Rough figures, taken from calculations and perturbed at random

## α-quartz SiO2, nearest-neighbour pair of the Mg_Si substitutional defect and P occupying one Si site
approximate HSE06 results
remark: the host may rearrange around Mg_Si(0)
charge-neutral pair binding energy: 6.62 eV

## MgO (space group Fm-3m), oxygen vacancy beside a scandium atom occupying a magnesium site
approximate HSE06 results
binding energy (positive if they attract) (between neutral defects): 0.73 eV